Learned estimates of DFT results for known or invented materials:

1. FeTeO6 (space group C2): ML-r²SCAN+rVV10 mean electron effective mass 4.0 electron masses
2. I41/amd Mo2N(001) on Fm-3m K2O(111): ML-r²SCAN+rVV10 (remark: this method failed a lab check) work of separation 0.44 J/m²
3. Y3Sc10InAs2O26 (space group Cc): ML-DFT (r2SCAN) bulk modulus 169 GPa
4. Fr2FeF5 (space group P4/mmm): ML-DFT (r2SCAN) hole mass 7.8 m_e
5. Ra2CrTaO6 (space group Fm-3m), (210) facet, from the bulk band edges: ML-hybrid DFT (HSE06) ionization potential 5.29 eV
6. Nb0.37Y0.35Hf0.23Zr0.05O2.01 glass: ML-r²SCAN+rVV10 (remark: a learned potential made the glass) formation energy -3.46 eV/atom
7. cubic SrF2(110) on top of tetragonal Cu2CdSiTe4(001), coincidence cell 2: ML-r²SCAN+rVV10 (remark: this method failed a lab check) work of separation 0.40 J/m²
8. Sc5Al2Bi2 (space group Cmce), (021) surface: ML-DFT (r2SCAN) adsorption energy of H by r2SCAN -0.99 eV
9. Zr4V6Zn6Cu3Rh11 (space group Cm): ML-DFT (r2SCAN) predicted band gap 0.00 eV
10. Ti7Zr8ReO32 (space group P21): ML-DFT (r2SCAN) predicted band gap 1.09 eV
11. Ni2In on In2AsP(001): ML-r²SCAN with HSE06 band edges (remark: this method failed a lab check) electron barrier -0.02 eV
12. Sc3NiSi2 (space group Pnma): ML-DFT (r2SCAN) shear modulus 60 GPa
13. BaPdF6 (space group R-3), (0001) facet: ML-DFT (r2SCAN) surface energy 0.35 J/m²
14. Al0.4375Ga0.5625Sb/AlAs0.3125Sb0.6875 on InAs(001): ML-HSE06 + SOC (remark: this method failed a lab check) hole barrier from the first layer into the second 0.40 eV
15. La4Zn3 (space group R-3m): ML-DFT (r2SCAN) shear modulus 20.1 GPa
16. Si–C–H glass (39 at.% Si, 45 at.% C and 16 at.% H, density 2.513 g/cm³): ML-r²SCAN+rVV10 (remark: a learned potential made the glass) formation energy 0.12 eV/atom